Estimates, from a fitted model

# ML-estimated volume per atom [Å³/atom]; ML-estimated linear thermal expansion coefficient [ppm/K]; ML-estimated bulk modulus [GPa]; ML-estimated heat of formation [eV/at.]; ML-estimated Young's modulus [GPa]
Eu2Ta2Te7 = 30.4 12.4 35.8 -0.92 42.8
Na2MnTl2Te6 = 32.1 24.2 21.2 -0.48 21.6
Ge5V4O20 = 12.59 9.3 57 -2.11 106
Nd3Sb4Pt6.58H0.42 = 19.87 11.9 138 -0.92 105
SrTeMo2O9 = 14.00 12.6 55 -2.09 70
Zn4Te6N6O13 = 15.54 17.8 32.9 -0.78 42.1
TbScS2O = 17.98 10.3 102 -2.88 122
PH6C3SeN2O4 = 11.01 26.1 13.1 -0.60 17.6